monoclinic VSnMnO6 in P2/c was studied in ML-G0W0 with spin-orbit coupling, where its estimated band gap equals 1.46 eV.

Pnma BiCuS2(001) on F-43m HoNiSb(110) was studied in ML-r2SCAN+rVV10 with HSE06 band edges (remark: 4f levels left out), where its valence offset (film less substrate) equals -0.97 eV.

orthorhombic HgCa2Sb2 in Cmc21 was studied in ML-HSE06, where its electronic permittivity equals 12.4.

Ga32As31 in P-43m was studied in ML-r2SCAN+rVV10, where its estimated band gap equals 0.00 eV.

Within ML-r2SCAN, averaged at 300 K, over all directions, V4Cu3NiO12 in C2/m is found to have a mean hole mass of 3.7 mₑ.

Fe on Sr's site in Sr6SeS5 in C2/m was studied in ML-r2SCAN+rVV10 with HSE06 band edges (remark: further charges may be stable), where its transition level above valence band (+1/0) equals 1.07 eV.

Within ML-r2SCAN, monoclinic AuCa4O7 in C2/m is found to have an estimated band gap of 0.14 eV.

Nb(110)/CaSnO3(001) (orthorhombic perovskite structure) was studied in ML-r2SCAN+rVV10 with HSE06 band edges, where its electron barrier equals 0.11 eV.

Neutral V(Zn) in orthorhombic ZnCoTe2O7 in Ama2 (Zn-rich) was studied in ML-r2SCAN, where its formation energy equals 5.43 eV.

The (11-23) surface of SbWS6 in R-3 was studied in ML-r2SCAN, where its work function equals 5.26 eV.

the monoclinic Ga5Ag13 (10-2) surface in Pm was studied in ML-r2SCAN, where its surface energy equals 0.87 J/m².

the tetragonal SnCa2O4 (100) surface in P4122 (from the bulk band edges) was studied in ML-r2SCAN, where its ionization potential equals 5.37 eV.